Estimates for ideal, clean interfaces

Crystal	Theory	Remark	Work of separation (WoS) [J m-2]
FePt(001)/AgAlS2(110) junction	ML-estimated r2SCAN+rVV10	this method failed a lab check: work of separation	2.22
BiTaO4(010)/RbDyS2(10-14) junction	ML-estimated r2SCAN+rVV10	-	0.57